{"formula": "amorphous Sb7Ga7Se55Te31", "xc": "ML-r2SCAN+D3", "remark": "a learned potential made the glass", "energy of formation [eV atom⁻¹]": -0.06}
{"formula": "Pd3Al", "sg": "No. 223", "case": "palladium vacancy (V_Pd) diffusion, path: the easiest", "xc": "ML-r2SCAN on a learned potential's paths", "activation energy for migration [eV]": 0.74}